{"formula": "Rb5AsCl2", "sg": "No. 65", "xc": "ML-HSE06 hybrid DFT", "estimated E_gap [eV]": 0.73}
{"formula": "Cr8H10Li2I3NO2", "sg": "No. 2", "xc": "ML-HSE06 hybrid DFT", "estimated E_gap [eV]": 2.40}
{"formula": "NaMgH3", "sg": "No. 194", "xc": "ML-HSE06 hybrid DFT", "estimated E_gap [eV]": 3.79}
{"formula": "K2VBr2Cl4", "sg": "No. 12", "xc": "ML-HSE06 hybrid DFT", "estimated E_gap [eV]": 2.13}
{"formula": "MnBi4P4Se", "sg": "R3m", "xc": "ML-HSE06 hybrid DFT", "estimated E_gap [eV]": 0.13}
{"formula": "Nb2Co2GaSb", "sg": "No. 122", "xc": "ML-HSE06 hybrid DFT", "estimated E_gap [eV]": 1.23}
{"formula": "Cu2PH2F3", "sg": "No. 59", "xc": "ML-HSE06 hybrid DFT", "estimated E_gap [eV]": 2.55}
{"formula": "RuAl31N32", "sg": "Imm2", "xc": "ML-HSE06 hybrid DFT", "estimated E_gap [eV]": 1.96}